Estimated by a model fitted to DFT

Sr$_2$Ru$_3$O$_{10}$ (10-1) [C2/m] on an YSi$_2$ (001) [I4$_1$/amd] substrate by surrogate r2SCAN+rVV10 -> work of separation 4.2 J/m²
Pm-3m LuMg(110) on P63/mmc Mg(10-10) by surrogate r2SCAN+rVV10 -> work of separation 1.8 J/m²
Ca (111) [Fm-3m] on a Ti$_3$AlN (100) [Pm-3m] substrate by surrogate r2SCAN+rVV10 -> work of separation 1.5 J/m²
La (111) [Fm-3m] on an Au (110) [Fm-3m] substrate by surrogate r2SCAN+rVV10 -> work of separation 3.4 J/m²
Zn (10-10) [P6$_3$/mmc] on an Ir (110) [Fm-3m] substrate by surrogate r2SCAN+rVV10 -> work of separation 4.1 J/m²
F-43m BP(110) on P-3m1 CaI2(0001) by surrogate r2SCAN+rVV10 -> work of separation 0.2 J/m²
TiH$_2$ (101) [I4/mmm] on a TiSi$_2$ (001) [Cmcm] substrate by surrogate r2SCAN+rVV10 -> work of separation 2.4 J/m²
NbPd$_3$ (112) [I4/mmm] on an YB$_{12}$ (110) [Fm-3m] substrate by surrogate r2SCAN+rVV10 -> work of separation 3.9 J/m²
MoP (10-11) [P-6m2] on a HgCdO$_2$ (100) [C2/m] substrate by surrogate r2SCAN+rVV10 (remark: this method failed a lab check: work of separation) -> work of separation 2.1 J/m²
InP (110) [F-43m] on a Sr$_2$Ta$_2$O$_7$ (010) [Cmcm] substrate by surrogate r2SCAN+rVV10 -> work of separation 0.8 J/m²
I4/mmm In(001) on R-3 ScCl3(0001) by surrogate r2SCAN+rVV10 (remark: this method failed a lab check: work of separation) -> work of separation 0.2 J/m²
Fe(110) on Sr-ended SrVO3(001) (cubic perovskite structure) by surrogate r2SCAN+rVV10 (remark: this method has passed no lab check, and failed one on pairs that react) -> work of separation 1.2 J/m²
Y$_3$Ge$_5$ (010) [Fdd2] on a MoGe$_2$ (100) [Pnma] substrate by surrogate r2SCAN+rVV10 -> work of separation 2.1 J/m²
Hf$_3$AlN (001) [Cmcm] on an Ir$_3$Si (110) [I4/mcm] substrate by surrogate r2SCAN+rVV10 -> work of separation 6.1 J/m²
Pnma CaTiO3(001) on F-43m GaP(110) by surrogate r2SCAN+rVV10 -> work of separation 1.2 J/m²
CrB (010) [Cmcm] on a Pt$_2$Ge (10-11) [P-62m] substrate by surrogate r2SCAN+rVV10 -> work of separation 3.9 J/m²
K(110) on B-ended ZrB2(0001) (aluminium diboride structure) by surrogate r2SCAN+rVV10 (remark: this method has passed no lab check, and failed one on pairs that react) -> work of separation 2.1 J/m²
P63/mmc Mo2GaC(0001) on P4/nmm WO3(001) by surrogate r2SCAN+rVV10 (remark: this method failed a lab check: work of separation) -> work of separation 1.7 J/m²
Pm-3m ThTe(110) on I-42d ZnGeP2(110) by surrogate r2SCAN+rVV10 (remark: this method failed a lab check: work of separation) -> work of separation 1.9 J/m²
Ni (111) coating on CaSnO$_3$ (001) by surrogate r2SCAN+rVV10 (remark: this method failed a lab check: a work of adhesion's change between two substrates) -> work of separation 2.1 J/m²
Pm-3m SrTl(110) on Fm-3m PtIn2(110) by surrogate r2SCAN+rVV10 -> work of separation 1.6 J/m²
Nb$_5$B$_6$ (010) [Cmmm] on a NaI (110) [Fm-3m] substrate by surrogate r2SCAN+rVV10 (remark: this method failed a lab check: work of separation) -> work of separation 0.8 J/m²
Ru (0001) [P6$_3$/mmc] on a La$_2$O$_2$Te (101) [I4/mmm] substrate by surrogate r2SCAN+rVV10 (remark: this method failed a lab check: work of separation) -> work of separation 0.9 J/m²
I4/m Zr5Te4(110) on Pnma GeSe(100) by surrogate r2SCAN+rVV10 (remark: this method failed a lab check: work of separation) -> work of separation 0.6 J/m²
Nb$_3$S$_4$ (10-10) [P6$_3$/m] on a MnIr (112) [P4/mmm] substrate by surrogate r2SCAN+rVV10 -> work of separation 2.2 J/m²
Mo$_2$N (001) [I4$_1$/amd] on a NiO (100) [Fm-3m] substrate by surrogate r2SCAN+rVV10 (remark: this method failed a lab check: work of separation) -> work of separation 3 J/m²
VB (010) [Cmcm] on a VTc (111) [Pm-3m] substrate by surrogate r2SCAN+rVV10 -> work of separation 5.1 J/m²
Pm-3m FeNi3(100) on R-3 BaSnF6(10-10) by surrogate r2SCAN+rVV10 (remark: this method failed a lab check: work of separation) -> work of separation 0.6 J/m²
Fm-3m NdSb(100) on P42/mnm MnF2(100) by surrogate r2SCAN+rVV10 (remark: this method failed a lab check: work of separation) -> work of separation 1 J/m²
TaP (101) [I4$_1$md] on a Mo$_3$B$_2$ (100) [P4/mbm] substrate by surrogate r2SCAN+rVV10 -> work of separation 4 J/m²
TeO$_2$ (110) [P4$_1$2$_1$2] on an Ag$_3$AsS$_4$ (010) [Pmn2$_1$] substrate by surrogate r2SCAN+rVV10 -> work of separation 0.4 J/m²
Co$_2$Al$_9$ (001) [P2$_1$/c] on a CuInTe$_2$ (001) [I-42d] substrate by surrogate r2SCAN+rVV10 (remark: this method failed a lab check: work of separation) -> work of separation 1.8 J/m²